BaB2S4 in P21/c, (010) surface by ML-r2SCAN meta-GGA -> surface energy 0.31 J/m²